Task: estimate the ML-r2SCAN+rVV10 result for amorphous Ta0.93Mg0.07O1.49N0.61 (remark: a learned potential made the glass).
Answer: mass density ρm 8.3 g cm⁻³

Task: estimate the ML-r2SCAN+rVV10 result for amorphous Nb8Ge4Se80S8 (at.%) (remark: a learned potential made the glass).
Answer: mass density ρm 4.1 g cm⁻³

Q: What does ML-r2SCAN+rVV10 give for amorphous HfO2–BaO–TiO2 (54 mol% HfO2, 33 mol% BaO, 13 mol% TiO2) (remark: a learned potential made the glass)?
A: The mass density ρm is 7.1 g cm⁻³.

Task: estimate the ML-r2SCAN+rVV10 result for amorphous Ta2O5–P2O5–Nb2O5 (58 mol% Ta2O5, 28 mol% P2O5, 14 mol% Nb2O5) (remark: a learned potential made the glass).
Answer: mass density ρm 5.6 g cm⁻³

Q: What does ML-r2SCAN give for amorphous Ni87Cu3Si10 (at.%) (remark: a learned potential made the glass)?
A: The mass density ρm is 8.6 g cm⁻³.

Task: estimate the ML-r2SCAN+rVV10 result for amorphous HfO2–Sc2O3 (82.4 mol% HfO2, 17.6 mol% Sc2O3) (remark: a learned potential made the glass).
Answer: mass density ρm 8.0 g cm⁻³

Task: estimate the ML-r2SCAN+rVV10 result for amorphous Al2O3–TiO2–HfO2 (21.2 mol% Al2O3, 42.4 mol% TiO2, 36.4 mol% HfO2) (remark: a learned potential made the glass).
Answer: mass density ρm 5.6 g cm⁻³

Task: estimate the ML-r2SCAN+rVV10 result for amorphous SiO2–Ta2O5–ZrO2 (81.8 mol% SiO2, 10.5 mol% Ta2O5, 7.7 mol% ZrO2) (remark: a learned potential made the glass).
Answer: mass density ρm 3.4 g cm⁻³

Q: What does ML-r2SCAN+rVV10 give for amorphous HfO2–Nb2O5–La2O3–Al2O3 (71.8 mol% HfO2, 14.1 mol% Nb2O5, 8.3 mol% La2O3, 5.8 mol% Al2O3) (remark: a learned potential made the glass)?
A: The mass density ρm is 7.4 g cm⁻³.

Task: estimate the ML-r2SCAN+rVV10 result for amorphous Si72P17Al8Y3 oxide (remark: a learned potential made the glass).
Answer: mass density ρm 2.4 g cm⁻³

Q: What does ML-r2SCAN+rVV10 give for amorphous Ge34As26Se40 (at.%) (remark: a learned potential made the glass)?
A: The mass density ρm is 4.7 g cm⁻³.

Q: What does ML-r2SCAN+rVV10 give for amorphous ZrO2–Nb2O5 (66.7 mol% ZrO2, 33.3 mol% Nb2O5) (remark: a learned potential made the glass)?
A: The mass density ρm is 5.0 g cm⁻³.

Task: estimate the ML-r2SCAN+rVV10 result for amorphous SiO2–La2O3 (92.5 mol% SiO2, 7.5 mol% La2O3) (remark: a learned potential made the glass).
Answer: mass density ρm 2.9 g cm⁻³

Q: What does ML-r2SCAN+rVV10 give for amorphous ZrO2-GeO2-TeO2 (molar ratio 87:7:6) (remark: a learned potential made the glass)?
A: The mass density ρm is 5.4 g cm⁻³.

Q: What does ML-r2SCAN+rVV10 give for amorphous Si0.78Al0.22O0.95N0.63 (remark: a learned potential made the glass)?
A: The mass density ρm is 2.8 g cm⁻³.

Task: estimate the ML-r2SCAN+rVV10 result for amorphous Se92S8 (at.%) (remark: a learned potential made the glass).
Answer: mass density ρm 4.0 g cm⁻³

Task: estimate the ML-r2SCAN+rVV10 result for amorphous Bi49Ta33Ti18 oxide (remark: a learned potential made the glass).
Answer: mass density ρm 7.8 g cm⁻³

Q: What does ML-r2SCAN+rVV10 give for amorphous Lu26Ta9Sb27Se38 (at.%) (remark: a learned potential made the glass)?
A: The mass density ρm is 8.1 g cm⁻³.

Q: What does ML-r2SCAN+rVV10 give for amorphous Au53Ta21Ti17Al9 oxide (remark: a learned potential made the glass)?
A: The mass density ρm is 7.7 g cm⁻³.

Task: estimate the ML-r2SCAN result for amorphous Fe69Zr7B11P13 (at.%) (remark: a learned potential made the glass).
Answer: mass density ρm 7.0 g cm⁻³

Q: What does ML-r2SCAN+rVV10 give for amorphous B2O3–WO3 (83.5 mol% B2O3, 16.5 mol% WO3) (remark: a learned potential made the glass)?
A: The mass density ρm is 2.6 g cm⁻³.

Task: estimate the ML-r2SCAN+rVV10 result for amorphous Lu85Ge5Si10 (at.%) (remark: a learned potential made the glass).
Answer: mass density ρm 10.6 g cm⁻³

Q: What does ML-r2SCAN give for amorphous Co77Nb23 (at.%) (remark: a learned potential made the glass)?
A: The mass density ρm is 8.9 g cm⁻³.

Q: What does ML-r2SCAN+rVV10 give for amorphous Si44Al43B13 oxynitride with 48% N (remark: a learned potential made the glass)?
A: The mass density ρm is 2.8 g cm⁻³.

Task: estimate the ML-r2SCAN+rVV10 result for amorphous Al46Si24W23La7 oxide (remark: a learned potential made the glass).
Answer: mass density ρm 4.1 g cm⁻³

Task: estimate the ML-r2SCAN+rVV10 result for amorphous Ga50Se50 (remark: a learned potential made the glass).
Answer: mass density ρm 4.7 g cm⁻³

Q: What does ML-r2SCAN+rVV10 give for amorphous Ta56Cu23La21 oxide (remark: a learned potential made the glass)?
A: The mass density ρm is 7.3 g cm⁻³.

Q: What does ML-r2SCAN+rVV10 give for amorphous Si19Se52S29 (remark: a learned potential made the glass)?
A: The mass density ρm is 3.1 g cm⁻³.

Task: estimate the ML-r2SCAN+rVV10 result for amorphous La2O3–TiO2–ZrO2–HfO2 (31.6 mol% La2O3, 35.5 mol% TiO2, 17.1 mol% ZrO2, 15.8 mol% HfO2) (remark: a learned potential made the glass).
Answer: mass density ρm 6.0 g cm⁻³

Q: What does ML-r2SCAN+rVV10 give for amorphous BaO–HfO2 (52 mol% BaO, 48 mol% HfO2) (remark: a learned potential made the glass)?
A: The mass density ρm is 6.9 g cm⁻³.

Q: What does ML-r2SCAN+rVV10 give for amorphous Ga47Ge12Te41 (remark: a learned potential made the glass)?
A: The mass density ρm is 5.4 g cm⁻³.

Q: What does ML-r2SCAN+rVV10 give for amorphous Ge39Sn35Ga26 oxide (remark: a learned potential made the glass)?
A: The mass density ρm is 5.3 g cm⁻³.